Estimated by a model fitted to DFT

{"formula": "P-3m1 SrMg2Sb2(0001) on Pnma SnSe(100)", "xc": "ML-r2SCAN+rVV10", "work of separation [J/m²]": 0.59}
{"formula": "BaTiO₃(110) [P4mm] with a Ti₃InN(110) [Pm3̄m] overlayer", "xc": "ML-r2SCAN+rVV10", "remark": "this method failed a lab check: work of separation", "work of separation [J/m²]": 3.05}
{"formula": "Im-3m Mo(110) on Pm-3m ScPt(111)", "xc": "ML-r2SCAN+rVV10", "work of separation [J/m²]": 3.5}
{"formula": "CuAu₃(111) [Pm3̄m] with a PaAs(100) [Fm3̄m] overlayer", "xc": "ML-r2SCAN+rVV10", "work of separation [J/m²]": 2.04}